Estimated by a model fitted to DFT

{"compound": "I4/mmm PbF4(001) on Fm-3m CaO(100)", "method": "surrogate r2SCAN+rVV10", "work of separation per unit area [J/m²]": 0.92}
{"compound": "Cu3Au(111)/zinc blende-type BN(110)", "method": "surrogate r2SCAN+rVV10", "remark": "this method failed its lab check", "interface separation energy [J/m²]": 1.14}
{"compound": "LaCuO3(01-12) (R-3c)/ZnS(110) (F-43m)", "method": "surrogate r2SCAN+rVV10", "remark": "this method failed a lab check: work of separation", "work of separation per unit area [J/m²]": 1.25}
{"compound": "Pnma GdGaO3(100) on P-4m2 Si3Ge(112) [diamond structure (110)]", "method": "surrogate r2SCAN+rVV10", "work of separation per unit area [J/m²]": 2}
{"compound": "Ce(001) on TiSi2(111) (C54 structure)", "method": "surrogate r2SCAN+rVV10", "remark": "this method has passed no lab check, and failed one on pairs that react", "interface separation energy [J/m²]": 2.66}
{"compound": "P63/mmc LaSeF(10-12) on R-3m RbSmO2(10-11)", "method": "surrogate r2SCAN+rVV10", "work of separation per unit area [J/m²]": 0.9}
{"compound": "CaCO3(0001) (R-3c)/CdF2(111) (Fm-3m)", "method": "surrogate r2SCAN+rVV10", "work of separation per unit area [J/m²]": 1.03}
{"compound": "Pm-3m LaPb3(100) on Pm-3m Fe4N(100)", "method": "surrogate r2SCAN+rVV10", "work of separation per unit area [J/m²]": 2.38}
{"compound": "SrNb4O6(001) (P4/mmm)/Cr2AlC(10-10) (P63/mmc)", "method": "surrogate r2SCAN+rVV10", "work of separation per unit area [J/m²]": 1.02}
{"compound": "LiTl(111) (Pm-3m)/CuGaS2(110) (I-42d)", "method": "surrogate r2SCAN+rVV10", "remark": "this method failed a lab check: work of separation", "work of separation per unit area [J/m²]": 1.12}
{"compound": "YPt2(111) (Fd-3m)/BaPd(010) (Cmcm)", "method": "surrogate r2SCAN+rVV10", "work of separation per unit area [J/m²]": 1.98}
{"compound": "MgB2(0001) (P6/mmm)/BP(111)B (F-43m)", "method": "surrogate r2SCAN+rVV10", "remark": "this method failed a lab check: work of separation", "work of separation per unit area [J/m²]": 2.8}
{"compound": "KAuO2(010) (Pmmm)/Ba3MgNb2O9(10-12) (P-3m1)", "method": "surrogate r2SCAN+rVV10", "work of separation per unit area [J/m²]": 0.36}
{"compound": "Pm-3m ThRh3(100) on Im-3m Nb(111)", "method": "surrogate r2SCAN+rVV10", "work of separation per unit area [J/m²]": 5.63}
{"compound": "W2B(001) (I4/mcm)/PtIn2(111) (Fm-3m)", "method": "surrogate r2SCAN+rVV10", "work of separation per unit area [J/m²]": 2.96}
{"compound": "WTe2(001) (Pmn21)/Cu2CdSnTe4(101) (I-42m)", "method": "surrogate r2SCAN+rVV10", "remark": "this method failed a lab check: work of separation", "work of separation per unit area [J/m²]": 0.26}
{"compound": "Hf(0001)/LaOCl(001)", "method": "surrogate r2SCAN+rVV10", "remark": "this method failed a lab check: a work of adhesion's change between two substrates", "interface separation energy [J/m²]": 0.8}
{"compound": "W(110) (Im-3m)/Lu(0001) (P63/mmc)", "method": "surrogate r2SCAN+rVV10", "work of separation per unit area [J/m²]": 3.99}
{"compound": "GdScO3(001) (Pnma)/BaSnO3(110) (Pm-3m)", "method": "surrogate r2SCAN+rVV10", "work of separation per unit area [J/m²]": 3.2}
{"compound": "NiAl(111) (Pm-3m)/NiAs(10-10) (P63/mmc)", "method": "surrogate r2SCAN+rVV10", "work of separation per unit area [J/m²]": 2.56}
{"compound": "V3B4(001) (Immm)/TiN(100) (Fm-3m)", "method": "surrogate r2SCAN+rVV10", "work of separation per unit area [J/m²]": 5.89}
{"compound": "NbN(10-11) (P-6m2)/AcOCl(001) (P4/nmm)", "method": "surrogate r2SCAN+rVV10", "remark": "this method failed a lab check: work of separation", "work of separation per unit area [J/m²]": 0.73}
{"compound": "LiZn(100) (Fd-3m)/Nb(100) (Im-3m)", "method": "surrogate r2SCAN+rVV10", "work of separation per unit area [J/m²]": 2.42}
{"compound": "Fm-3m HoAs(100) on I41/amd TbPO4(110)", "method": "surrogate r2SCAN+rVV10", "remark": "this method failed a lab check: work of separation", "work of separation per unit area [J/m²]": 0.88}